Q: What does ML-r2SCAN give for the manganese gallium tin arsenide MnGa14SnAs16 [I-42m]?
A: The effective mass of holes is 0.7 m₀.

Q: What does ML-r2SCAN+U give for LiLa2OsO6 [P21/c]?
A: The electron band mass is 3 m₀.

Q: What does ML-r2SCAN+rVV10 with HSE06 band edges give for Fm-3m Xe(100) on F-43m SiC(110)?
A: The valence-band edge of Xe above that of SiC is -1.9 eV.

Task: estimate the ML model of a learned potential result for amorphous Ga53Te17Se30 (at.%).
Answer: mass density ρm 4.8 g/cc

Q: What does ML-r2SCAN+rVV10 give for Fm-3m ScS(100) on P42/mnm CdH2(100) (remark: this method failed a lab check)?
A: The ideal work of separation is 1.2 J/m^2.

Task: estimate the ML-r2SCAN+D3 result for amorphous As62Ge9Se23Te6 (remark: a learned potential made the glass).
Answer: formation energy 0.1 eV atom⁻¹

Task: estimate the ML-HSE06 result for Ca2BiTaO6 [Cmc21].
Answer: optical dielectric constant 3.6

Task: estimate the ML-r2SCAN result for the Mn–Ir antisite pair in intermetallic SrIrMn4 [Pmma] (charge: 0).
Answer: site-exchange energy for two neighboring atoms 0.8 eV

Task: estimate the ML-r2SCAN+rVV10 with HSE06 band edges result for P63/mmc Hf(10-11) on F-43m CdS(100) (remark: this method failed a lab check).
Answer: electron injection barrier 0.4 eV

Q: What does an ML model of a dielectric-dependent hybrid + spin-orbit coupling give for the BaxPb1−xTiO3 (x = 0.5)/LaAlxLu1−xO3 (x = 0.5) interface on KTa0.75Sb0.25O3(001) (remark: this method failed a lab check)?
A: The valence-band edge of Ba0.5Pb0.5TiO3 above that of LaAl0.5Lu0.5O3 is 0.6 eV.

Task: estimate the ML-r2SCAN result for the palladium ruthenium lead oxide Pd2Ru3Pb2O12 [Pnma].
Answer: formation energy -1.1 eV atom⁻¹

Q: What does ML-r2SCAN+rVV10 with HSE06 band edges give for F on S's site in SrS3 [Aea2] (remark: further charges may be stable)?
A: The (0/−1) acceptor level above the valence band is 0.2 eV.

Q: What does ML-r2SCAN give for the calcium gold platinum silicide Ca2AuPt3Si4 [P-4m2]?
A: The predicted band gap is 0.0 eV.

Task: estimate the ML-r2SCAN result for the (131) surface of Sr4Sc6O12(O2) [Fmm2].
Answer: specific surface energy 1.0 J/m^2

Task: estimate the ML-r2SCAN result for the rubidium nickel uranium selenide RbNiUSe3 [Cmcm].
Answer: K0 33 GPa

Q: What does ML-r2SCAN+rVV10 give for Sn2TeSe [Pmc21]?
A: The effective mass of holes is 0.30 m₀.

Q: What does ML-r2SCAN give for tungsten phosphide (WP) [P63/mmc]?
A: The predicted band gap is 0.0 eV.

Task: estimate the ML-r2SCAN with HSE06 band edges result for Al-site Mg (MgAl) in gallium aluminum oxide Ga3AlO6 [P-1] (remark: further charges may be stable).
Answer: (0/−1) acceptor level above the valence band 1.2 eV

Q: What does ML-r2SCAN give for the (121) surface of Mg2Pd5S [Pbam]?
A: The WF is 4.6 eV.

Task: estimate the ML-r2SCAN+rVV10 result for BaLa3Ag7Sn2Au7 [Pnnm].
Answer: formation energy -0.5 eV atom⁻¹

Q: What does ML-r2SCAN+rVV10 give for ScB2(10-11) [P6/mmm]/Bi2Se3(0001) [R-3m] (remark: this method failed a lab check)?
A: The ideal work of separation is 1.2 J/m^2.

Task: estimate the ML-r2SCAN result for the (10-1) surface of La7Ti9MnSbO28 [P-1].
Answer: valence band maximum below the vacuum level 3.1 eV

Task: estimate the ML-r2SCAN, quasi-harmonic to first order result for the hafnium aluminum arsenide Hf3Al2As [P-1].
Answer: direction-averaged linear expansion coefficient αL(300 K) computed with the r2SCAN functional 9 ppm/°C

Q: What does ML-r2SCAN give for the (0001) surface of yttrium ruthenium boride YRu3B2 [P6/mmm]?
A: The specific surface energy is 2.5 J/m^2.